Estimated by a model fitted to DFT

Crystal, Symmetry, System, Method, Result
hafnon (HfSiO4), -, Be on Hf's site next to S on O's site, estimated HSE06, Fermi-level-dependent binding energy at mid-gap 1.38 eV
Si2N2O, Cmc21, first-neighbour pair formed by the Si vacancy and a single Sn atom replacing Si, ML-predicted HSE06, binding energy (positive if they attract) (Sn_Si(0) + v_Si(-2) → Sn_Si–v_Si(-2)) 1.02 eV
β-Ga2O3, -, Ge_Ga substitutional defect paired with an interstitial K atom at nearest-neighbour distance, ML-predicted HSE06, complex binding energy with E_F at the conduction band's bottom -0.17 eV
monoclinic HfO2, -, Se_O-Ti_Hf complex, estimated HSE06, binding energy (positive if they attract) (Se_O(0) + Ti_Hf(-1) → Se_O–Ti_Hf(-1)) 0.66 eV
germanium, -, complex formed by a vanadium interstitial defect and a H interstitial defect, ML-predicted HSE06, pairing energy (energy released on pairing) for H_i′ + vanadium_i^• ⇌ (H_i-vanadium_i)^× 1.58 eV
monoclinic ZrO2, -, V_O-Li_i pair, ML-estimated HSE06, binding energy (positive if they attract) (v_O(+2) + Li_i(+1) → v_O–Li_i(+3)) -0.11 eV
HfZrO4, Pc, "Fe_Hf-Ga_Hf pair, an ordered alloy", surrogate HSE06, neutral binding energy 0.47 eV
α-quartz SiO2, P3221, one N atom in an interstitial position next to the Fe-on-Si substitution, ML-predicted HSE06, association energy for Fe_Si(-1) + N_i(+1) → Fe_Si–N_i(0) 2.05 eV
rutile GeO2, -, N substituting for O next to a single La atom replacing Ge, estimated HSE06, "complex binding energy, La_Ge(0) + N_O(+4) → La_Ge–N_O(+4) 2.83 eV"
alpha-SnO, -, Fe interstitial beside W at a Sn site, ML-HSE06, neutral binding energy 0.45 eV
wurtzite ZnO, -, substitutional Cu on the Zn site adjacent to one Cu atom in place of a host Zn atom, ML-estimated HSE06, energy released by the reaction Cu_Zn(0) + Cu_Zn(0) → Cu_Zn–Cu_Zn(0) 0.19 eV
wurtzite AlN, P63mc, Mg_Al-Te_N complex, ML-HSE06, binding energy (positive if they attract) (Mg_Al(0) + Te_N(+1) → Mg_Al–Te_N(+1)) 1.63 eV
"SiGe, ordered as zinc blende (the real alloy is random)", -, Sb substituting for Ge and interstitial Fe on neighbouring sites, ML-estimated HSE06, binding energy (positive if they attract) (Sb_Ge(+1) + Fe_i(0) → Sb_Ge–Fe_i(+1)) 0.07 eV
wurtzite GaN, -, complex of Cl at a N site and O in place of one N atom, ML-estimated HSE06, binding energy of the complex formed via Cl_N(0) + O_N(+1) → Cl_N–O_N(+1) 0.27 eV
diamond (C), -, Be_C substitution paired with a Fe atom at an interstitial site, ML-estimated HSE06, association energy for Be_C(-1) + Fe_i(+1) → Be_C–Fe_i(0) 4.21 eV
InGaZnO4, P2/m, "Te on O's site next to Zn on O's site, an ordered alloy", ML-predicted HSE06, pair binding energy (Te_O(0) + Zn_O(-2) → Te_O–Zn_O(-2)) 0.86 eV